# Machine-learning estimates for possibly hypothetical materials

ML Bi2Se3 supported on Ta2Se by ML-r²SCAN+rVV10 with HSE06 band edges (remark: this method failed a lab check) -> Schottky barrier to the conduction band -0.78 eV
Cr2IrSe5 (P2/c) by ML-r²SCAN+rVV10 -> predicted band-gap energy 0.00 eV
film of Ba2MgWO6(100) on GaAs(100), fit 2 by ML-r²SCAN+rVV10 (remark: this method failed a lab check) -> work of interfacial separation 1.42 J m-2
Y2F4Sb3 (I-4m2) by ML-r²SCAN -> heat of formation -2.70 eV/atom